Estimated by a model fitted to DFT

Within ML-estimated HSE, vacancy-assisted diffusion of substitutional Cd on C sites in diamond-cubic C (q = -4) is found to have a migration barrier of 8.66 eV. Within ML-estimated HSE, the (Se_O + Ni_i) complex in monoclinic HfO2 [#14] (remark: shallow levels aren't counted) is found to have a charge-state transition level (0/-) referenced to the VBM of 5.26 eV. Within estimated HSE, the (Be_i + C_i) complex in zinc-blende ZnSe [#216] (remark: shallow levels aren't counted) is found to have a charge-state transition level (2+/+) referenced to the VBM of 0.75 eV. Within estimated r²SCAN, migration of the Ru interstitial in rhombohedral LiTaO3 (q = +2) is found to have a migration barrier of 2.39 eV. B on Ge's site next to interstitial Be in diamond-cubic Ge [Fd-3m] was studied in ML-predicted HSE, where its complex binding energy (B_Ge[-] + Be_i[0] → (B_Ge-Be_i)[-], energy cost of separating the pair) equals 0.42 eV. The (Br_N + Li_i) complex in alpha-GaN was studied in ML-estimated HSE (remark: shallow levels aren't counted), where its charge-state transition level (3+/+) referenced to the VBM equals 2.42 eV. Vanadium migration by the vacancy mechanism in SiC [F-43m] (3C, on Si's site, paired with a vacancy of Si, charge -2) was studied in surrogate HSE, where its migration barrier equals 4.03 eV. Ba migration by the vacancy mechanism in Cu [Fm-3m] (fcc, on Cu's site, paired with a vacancy of Cu) was studied in surrogate r²SCAN, where its migration barrier equals 1.37 eV. Within surrogate r²SCAN, As migration by the interstitial mechanism in ZrO2 [P42/nmc] (tetragonal, charge +5) is found to have a migration barrier of 2.57 eV. Within ML-estimated r²SCAN, migration of the Ge interstitial in corundum Al2O3 (q = +2) is found to have a migration barrier of 2.44 eV. Within ML-estimated HSE, the (Fe_Mg + Zn_Mg) complex in cubic MgO [#225] (remark: shallow levels aren't counted) is found to have a charge-state transition level (2+/+) referenced to the VBM of 0.69 eV. Within surrogate HSE, migration of the Be interstitial in bulk 2H-WS2 (q = +2) is found to have a migration barrier of 0.6 eV.